Estimates, from a fitted model

For each compound: ML-estimated Vickers hardness [HV]; ML-estimated polycrystalline bulk modulus [GPa]; ML-estimated average volume per atom [Å³/atom]; ML-estimated room-temperature thermal conductivity [W/mK]; ML-estimated highest phonon frequency ω_max [cm⁻¹]
AlHoSe3, 298 43.2 25.7 1.1 370
CCu5Mg, 534 121 12.08 25 590
Ta0.9C0.1, 579 218 16.77 20 540
DyEuLiS3, 264 53 22.2 1.8 320
HfZr2 [Fd-3m], 233 97 23.0 20 160
Ta0.61V0.39C, 3388 317 10.38 25 700
FeSn4, 230 74 22.0 13 190
Y3Cu4Al12, 637 94 17.41 42 350
FeIrCuCr, 349 193 12.78 22 270
In2.9Ag0.1Pd2, 481 101 19.42 49 190
zinc metagermanate, 1002 195 10.09 7.2 720
MgSe0.5S0.5, 208 66 19.43 4.5 300
Ti5Fe0.5Sb2.5, 651 118 18.25 3.5 320
S3SiTl4, 83 23.5 26.9 0.65 460
CeB2, 1319 143 12.76 32 710
AgK3Se12Ta2, 135 19.2 28.3 0.70 300
Hf4IN5, 1145 150 14.58 7.0 730
YCuZn, 394 76 19.03 20 200
CoGdNiPt, 422 134 16.17 16 250
V5OB2, 1818 250 10.26 30 710
Lu0.95Eu0.05Al2, 608 95 19.62 20 340
CoScSe [P2_13, No. 198], 660 115 16.23 6.2 290
ScB0.2Rh3C0.8, 572 225 13.24 3.6 630
As4Ce4Si [P-43n, No. 218], 524 80 25.9 1.6 300
Ga2.9285Co0.205Ni1.8446Fe0.022, 905 138 13.61 45 280
Sr2CdN2, 415 67 20.2 3.2 570
BaTi6, 281 62 21.3 4.7 270
As4Ni2Pd2ScTi2, 574 139 15.39 2.2 320
Cs3ErPt3Se7Zn, 191 26.9 28.6 0.71 250
AgErEuN3, 745 140 14.34 4.9 650
N2SW, 540 60 14.83 13 1100
Bi2Se2.4S0.6, 108 42.5 27.8 0.9 210